Approximate values from a learned model for real and hypothetical materials (not simulated directly).

Pd$_{3}$CuNaF$_{11}$ (space group Fdd2) by ML-HSE06 hybrid DFT -> estimated band gap 1.18 eV
GaInAs$_{2}$(11-20) surface (space group R3m) by ML-r²SCAN+rVV10 -> ionization energy 5.10 eV
Ga$_{4}$Ru$_{5}$Mn (space group P4/mmm) by ML-r2SCAN meta-GGA -> formation energy -0.29 eV/atom
zirconium titanate (space group P2/c), niobium substituting for zirconium by ML-HSE06 hybrid DFT (remark: further charges may be stable) -> transition level above valence band (+1/0) 3.43 eV
amorphous La43Al37Mg13Ti7 oxide by ML-HSE06 hybrid DFT (remark: a learned potential made the glass) -> estimated gap with tail states 4.95 eV
β-Al$_{0.75}$In$_{0.5}$Ga$_{0.75}$O$_{3}$/β-AlIn$_{0.5}$Ga$_{0.5}$O$_{3}$ on a (−201) β-In$_{0.25}$Ga$_{1.75}$O$_{3}$ substrate by an ML model of a dielectric-dependent hybrid + SOC (remark: this method failed a lab check) -> hole barrier from the first layer into the second 0.07 eV
Al$_{2}$Ru$_{2}$Sc (space group P4/mbm), paired Ru-on-Al and Al-on-Ru antisites, charge: 0 by ML-r2SCAN meta-GGA -> energy to exchange two nearby atoms 1.84 eV
V$_{2}$KCl$_{6}$(0001) surface (space group P-31m) by ML-r2SCAN meta-GGA -> surface energy 0.16 J/m2
AlBiO$_{3}$ (space group Pnma) by ML-HSE06 hybrid DFT (remark: without LO-TO splitting) -> highest zone-center phonon frequency 700 cm-1
Lu17Al6TcO36 (space group P1), O migration by the vacancy mechanism, charge: -2, path: the easiest by ML-r²SCAN on a learned potential's paths -> migration barrier 1.25 eV
Zn$_{3}$Lu$_{2}$BaB$_{2}$O$_{10}$(001) surface (space group Pnma), from the bulk band edges by ML-r2SCAN meta-GGA -> ionization energy 5.30 eV
NbTiMn$_{2}$La$_{3}$CaO$_{12}$ (space group P1) by ML-r²SCAN+U -> shear modulus 65 GPa